ML-r²SCAN gives Ag as a dilute alloying solute in Pr (praseodymium) [P6$_{3}$/mmc] an impurity solution energy relative to its pure element of 0.0 eV.
ML-r²SCAN gives Au8 Mg1 Pd2 [C2/m] a formation energy from the elements of -0.2 eV atom⁻¹.
ML-r2SCAN+U gives NaNiOsO4 [Pmc21] a B$_{0}$ of 160 GPa.
ML-r²SCAN gives Al3 C1 Ge9 La6 Ni14 [R$\bar{3}$m] a shear modulus of 50 GPa.
ML-r²SCAN predicts that Ca3 Mg3 Si1 [Imm2] has a shear modulus of 19 GPa.
ML-HSE06 + SOC gives the ZnCdSe (Zn content 18.75%)/In$_{0.625}$Al$_{0.375}$As$_{0.8125}$P$_{0.1875}$ heterojunction, coherently strained to (001)-oriented InP (remark: this method failed a lab check) an E$_{v}$(Zn$_{0.1875}$Cd$_{0.8125}$Se) - E$_{v}$(In$_{0.625}$Al$_{0.375}$As$_{0.8125}$P$_{0.1875}$) of -0.5 eV.
ML-r2SCAN and r2SCAN+rVV10 predicts that I3 Zn1 [C2] has an optical dielectric constant of 4.5.
ML-GGA-PBEsol predicts that Bi2 Rh3 S1 Se2 Th1 [P4mm] has a shear modulus of 38 GPa.
ML-r²SCAN predicts that Ge2 Si1 Sn1 [R3m] has a plasma energy of 1.6 eV.
ML-r2SCAN+rVV10 predicts that amorphous C$_{0.35}$Si$_{0.33}$N$_{0.25}$H$_{0.07}$ (2.848 g/cc) (remark: a learned potential made the glass) has a formation energy per atom (E$_{form}$) of -0.2 eV atom⁻¹.
ML-r2SCAN+rVV10 predicts that the Pt(111)/IrO$_{2}$(110) interface (remark: this method failed a lab check) has a separation work of 2.1 J m-2.
ML-r2SCAN with HSE06 band edges predicts that $\mathrm{Si_{As}}$ in As3 Ga1 Mg3 [Pnma] (in the growth that favours it most) (remark: further charges may be stable) has a formation energy ΔE$_{f}$ with the Fermi level at the center of the bandgap of 1.1 eV.
ML-r2SCAN with HSE06 band edges gives AlGaN$_{2}$(10$\bar{1}$0) with a NiAl overlayer (remark: this method failed a lab check) a Φ$_{Bn}$ of 1.9 eV.
ML-r2SCAN+rVV10 predicts that P42/mnm TiO2(100) on Fm-3m RbI(100) (remark: this method failed a lab check) has an ideal work of separation (W$_{sep}$) of 0.3 J m-2.
an ML model of the study of adsorption in HSE06+D4 (starting from r2SCAN's structures) gives Ag2 Hg1 Se1 Si1 Te3 (010) [Cm] a HSE06-D4 adsorption energy of OH of 0.1 eV.
ML-DFT-LDA predicts that Al2 La13 [P$\bar{1}$] has a shear modulus of 16 GPa.
ML-r2SCAN+rVV10 with HSE06 band edges predicts that an YAlO$_{3}$(110)/BeO(0001)A junction has an E$_{v}$(YAlO$_{3}$) - E$_{v}$(BeO) of 0.4 eV.
ML-r²SCAN predicts that AgInW$_{2}$O$_{8}$ (silver indium tungsten oxide) [C2/c] (remark: without LO-TO splitting) has a highest phonon wavenumber at q = 0 (without LO–TO splitting) of 917 cm⁻¹.
ML-r2SCAN+U predicts that Mg3 Mo7 O24 [P$\bar{3}$] (remark: without LO-TO splitting) has a highest phonon wavenumber at q = 0 (without LO–TO splitting) of 1036 cm⁻¹.
ML-r2SCAN+rVV10 predicts that the NbN(100)/HfS$_{2}$ monolayer junction has an energy per unit area to separate the interface into unrelaxed slabs of 1.5 J m-2.
ML-HSE06 + SOC predicts that the Sn/In$_{0.25}$Ga$_{0.75}$As$_{0.625}$P$_{0.375}$ heterojunction, coherently strained to (001)-oriented GaAs (remark: this method failed a lab check) has an E$_{c}$(In$_{0.25}$Ga$_{0.75}$As$_{0.625}$P$_{0.375}$) - E$_{c}$(Sn) of 0.0 eV.
ML-r2SCAN+rVV10 gives Cr$_{5}$B$_{3}$(001) on a rhombohedral CuAlO$_{2}$(01$\bar{1}$2) substrate (remark: this method failed a lab check) an ideal work of separation (W$_{sep}$) of 2.5 J m-2.
ML-r2SCAN+rVV10 with HSE06 band edges predicts that monolayer PdSe2 on Al(100) (remark: this method failed a lab check) has a Φ$_{Bn}$ of 1.1 eV.
ML-HSE gives As8 Cd1 K8 Zn7 (20$\bar{2}$1) [P$\bar{6}$m2] (from the bulk band edges) an E$_{vac}$ − E$_{VBM}$ of 3.4 eV.
ML-HSE06 + SOC predicts that the InAsP (P content 56.25%)/In$_{0.5}$Al$_{0.5}$As$_{0.3125}$P$_{0.6875}$ heterojunction, coherently strained to (001)-oriented GaAs (remark: this method failed a lab check) has an E$_{c}$(In$_{0.5}$Al$_{0.5}$As$_{0.3125}$P$_{0.6875}$) - E$_{c}$(InAs$_{0.4375}$P$_{0.5625}$) of 0.6 eV.
ML-r²SCAN predicts that Ir2 Mo1 Nb1 [P4/mmm] has a shear modulus of 154 GPa.
ML-r2SCAN+rVV10 gives As3 O14 P1 Sr4 [Imma] a shear modulus of 71 GPa.
ML-r²SCAN predicts that the (01-1) surface of Ag3Mo3O9(AsO4) [P-1] has an E$_{vac}$ − E$_{VBM}$ of 6.7 eV.
ML-r²SCAN gives Ac2 Co2 O3 Te2 (101) [I4/mmm] a surface formation energy of 0.7 J m-2.
ML-HSE06 + SOC predicts that the InP/In$_{0.1875}$Al$_{0.75}$Ga$_{0.0625}$As$_{0.9375}$Sb$_{0.0625}$ heterojunction, coherently strained to (001)-oriented InP (remark: this method failed a lab check) has an E$_{v}$(InP) - E$_{v}$(In$_{0.1875}$Al$_{0.75}$Ga$_{0.0625}$As$_{0.9375}$Sb$_{0.0625}$) of -0.2 eV.
ML-r2SCAN+U, with HSE06's ε∞ predicts that MgCu4O8 [R-3m] has an ε(0) of 12.
ML-r²SCAN gives Na1 O3 Rb1 Se1 [P$\bar{3}$m1] (remark: without LO-TO splitting) a highest phonon wavenumber at q = 0 (without LO–TO splitting) of 815 cm⁻¹.